A fitted model's guesses (not calculations):

We ran ML-r2SCAN+rVV10 with HSE06 band edges on the monoclinic Sr2Ru3O10(10-1)/trigonal HfSe2(0001) contact (remark: this method failed a lab check) and found that its electron barrier is 0.6 eV.
We ran ML-r2SCAN with HSE06 band edges on hydrogen in an interstitial position in BiAgCa2S4 (Fmm2, #42) (remark: further charges may be stable) and found that its transition level above valence band (+1/0) is 1.3 eV.
We ran ML-r2SCAN+U on a (001)-oriented Bi2SrO4 surface (C2/c, #15) and found that its surface energy is 0.3 J/m².
When Be2H9C8I2N7 (Cm) is calculated with ML-r2SCAN+rVV10, the mean electron mass is 5 electron masses.
When the Mg(0001)–1L-GaS interface is calculated with ML-r2SCAN+rVV10 with HSE06 band edges (remark: this method failed a lab check), the electron barrier is 0.4 eV.
When GaBiF6 (R-3, #148) is calculated with ML-DFT (r2SCAN) (remark: without LO-TO splitting), the top optical phonon is 572 cm⁻¹.
We ran ML-r2SCAN+rVV10 on Fe(110) on TiB(101) (FeB structure) (remark: this method failed a lab check) and found that its work of separation is 4.3 J/m².
When Ca3Sm2Sb3As3 (P-3m1) is calculated with ML-r2SCAN+rVV10, the energy of formation is -1.3 eV per atom.
We ran ML-r2SCAN+rVV10 with HSE06 band edges on a cubic Ge(110)/tetragonal AlInAs2(100) [zincblende (110)] stack and found that its valence offset (film less substrate) is 0.9 eV.
We ran ML-r2SCAN+U on Ti2MnSr3O9 (P-3m1, #164) and found that its energy of formation is -3.2 eV per atom.
We ran ML-r2SCAN+rVV10 on BaCoGe6Mo11O49 (P4212) and found that its estimated band gap is 0.8 eV.
When Se migration by the vacancy mechanism in PbMnSe2 (P4/mmm) (charge: -2, path: the easiest) is calculated with ML-r2SCAN+rVV10 on a learned potential's paths, the migration barrier is 1.0 eV.
We ran an ML model of the study of adsorption in HSE06 (starting from r2SCAN's structures) on the (131) surface of HfMnSr4 (Cmmm) and found that its adsorption energy of OH by HSE06 is -2.3 eV.
When the cubic Co2FeAl(100)/tetragonal CuAlS2(101) contact is calculated with ML-r2SCAN+rVV10 with HSE06 band edges (remark: this method failed a lab check), the electron barrier is 1.7 eV.
We ran ML-HSE06 on a learned potential's paths on La migration by the interstitial mechanism in La3YO6 (Ia-3) (charge: 3, path: the easiest) and found that its migration barrier is 1.0 eV.
When the (001) surface of Si2Zn (I4/mmm) is calculated with ML-DFT (r2SCAN), the work function is 4.5 eV.